Estimates, from a fitted model

For each compound: ML-estimated forbidden gap [eV]; ML-estimated volume per atom [Å³/atom]
Nb0.8B0.2O2: 1.5, 11.5
TlSbP2S6: 2.3, 24
BO3Pr3S3: 2.5, 18.0
HgScAl0.85Cs0.15Te4: 1.2, 32
BaO8P2Pd0.4Pt0.6: 2.1, 13.7
CBr0.8Cl3.2: 4.8, 27
Ag3Se4: 1.1, 23
BaMgS4Sn [Pnn2]: 2.8, 27
Sb2Se2.58Te0.42 [R-3m]: 0.49, 28
K0.1Rb0.9Pr2Ag3Te5 [Cmcm]: 1.2, 31
S0.8O0.2: 2.7, 23
BiSCl0.9I0.1: 1.8, 26
BaYGe0.03Si3.97N7: 4.9, 11.9
Li1.5Cu0.5ZnSnS4 [I-4]: 2.0, 21
GaAs0.56P0.44: 1.9, 22
Li0.2Ag1.6Se: 0.62, 21